ML-DFT (r2SCAN) predicts that an ErSb/AlN(101̄0) Schottky contact has an interface energy E_int of 1.77 J/m².
ML-DFT (r2SCAN) gives a Rh₂Si/GaN(101̄0) Schottky contact an interface energy E_int of 1.68 J/m².
ML-DFT (r2SCAN) predicts that YRh on Si(111) has an interface energy E_int of -0.47 J/m².
ML-DFT (r2SCAN) predicts that Cd on BP(001) has an interface energy E_int of 0.96 J/m².
ML-DFT (r2SCAN) gives a TiGa₃/c-BN(001) Schottky contact an interface energy E_int of 3.49 J/m².
ML-DFT (r2SCAN) predicts that a ScNi₂Ga/AlGaN₂(101̄0) Schottky contact has an interface energy E_int of 0.29 J/m².
ML-DFT (r2SCAN) predicts that a NbRh₃/SiGe(001) Schottky contact has an interface energy E_int of -0.44 J/m².
ML-DFT (r2SCAN) gives a Ta₅B₆/SiGe(001) Schottky contact an interface energy E_int of 1.70 J/m².
ML-DFT (r2SCAN) gives an YC₂/AlSb(110) Schottky contact an interface energy E_int of 0.03 J/m².
ML-DFT (r2SCAN) gives a NiSi₂/β-Ga₂O₃(100) Schottky contact an interface energy E_int of 0.50 J/m².
ML-DFT (r2SCAN) gives a Nb₃Pt/O-terminated diamond(110) Schottky contact an interface energy E_int of -2.58 J/m².
ML-DFT (r2SCAN) predicts that a ZrSi₂/ZnO(101̄0) Schottky contact has an interface energy E_int of -1.49 J/m².
ML-DFT (r2SCAN) predicts that a CaAg/F-terminated diamond(001) Schottky contact has an interface energy E_int of -3.55 J/m².
ML-DFT (r2SCAN) predicts that PtIn2 on AlN(0001) has an interface energy E_int of 2.25 J/m².
ML-DFT (r2SCAN) gives a ZrBi/GaN(0001̄) Schottky contact an interface energy E_int of 0.41 J/m².
ML-DFT (r2SCAN) predicts that a CaAl₂/GaN(0001) Schottky contact has an interface energy E_int of -0.27 J/m².
ML-DFT (r2SCAN) gives Ta2B on 6H-SiC(0001) an interface energy E_int of 2.51 J/m².
ML-DFT (r2SCAN) gives Ti2Pd on CdS(000-1) an interface energy E_int of -0.74 J/m².
ML-DFT (r2SCAN) predicts that a Ti₅Ge₃/CdS(0001) Schottky contact has an interface energy E_int of -0.47 J/m².
ML-DFT (r2SCAN) predicts that a V₃Sn/ZnO(0001̄) Schottky contact has an interface energy E_int of -1.58 J/m².
ML-DFT (r2SCAN) predicts that a ZrGe₂/CdZnTe₂(110) Schottky contact has an interface energy E_int of 0.57 J/m².
ML-DFT (r2SCAN) gives PdGa on Ga2AsP(110) an interface energy E_int of 1.04 J/m².
ML-DFT (r2SCAN) predicts that LaOs2 on AlGaAs2(110) has an interface energy E_int of -0.91 J/m².
ML-DFT (r2SCAN) predicts that an YZn/CdS(0001) Schottky contact has an interface energy E_int of -2.30 J/m².